Estimates, from a fitted model

# ML-estimated formation energy [eV/atom]; ML-estimated Debye temperature θ_D [K]; ML-estimated thermal conductivity [W/(m K)]; ML-estimated incompressibility [GPa]
Nb15O32Sr2 = -2.84 533 2.3 165
Hf3Ni3O26Sb6Sn = -2.09 501 5.9 184
MoN3Na3 = -0.47 389 4.1 49.5
P6_3/mmc Al3F = -1.12 488 33 79
BF2H = -1.90 214 3.4 6.9
AuMn2Pd = -0.33 259 42 116
Co0.26Mn0.74Fe2O4 = -1.77 509 6.4 166
Rb6Sb25Ta4 = -0.26 147 2.2 22.6
Li0.51Na0.09NiO2 = -1.34 434 5.0 122
ytterbium iron garnet (Fe5O12Yb3) = -2.48 479 5.3 155
F14MgMn2Sn2 = -2.92 345 2.1 34.6
Al4Y = -0.36 397 29 78
CeSn2 = -0.68 214 11 59
F2KNbO2 = -3.05 342 1.7 53
cesium metaphosphate = -2.58 229 1.5 23.6
In3Sb2As = -0.19 218 6.9 51
FeAu2 = 0.03 211 35 152
Mo3.06Pt0.94 = -0.12 354 17 294
ClGaO = -1.89 280 6.4 31.6
Br12DyGa3 = -1.32 124 0.63 11.5
SrI1.9Cl0.1 = -2.01 142 0.76 21.1
Pna2_1 H5Li2Sm = -0.53 530 3.2 45.4
niobium trichloride = -1.51 222 2.5 23.3
ClCuLaO4Se = -1.94 295 1.9 53